{"formula": "amorphous Ga15Se58Te27", "xc": "ML-r²SCAN+rVV10", "remark": "a learned potential made the glass", "formation energy [eV/atom]": -0.16}
{"formula": "amorphous Co-Hf-Zn (10 at.% Hf and 8 at.% Zn, balance Co)", "xc": "ML-r²SCAN", "remark": "a learned potential made the glass", "formation energy [eV/atom]": 0.02}
{"formula": "amorphous C56Si33H11 at 2.221 g/cm³", "xc": "ML-r²SCAN+rVV10", "remark": "a learned potential made the glass", "formation energy [eV/atom]": 0.38}
{"formula": "amorphous TiGe (atomic ratio Ti:Ge = 80:20)", "xc": "ML-r²SCAN", "remark": "a learned potential made the glass", "formation energy [eV/atom]": -0.25}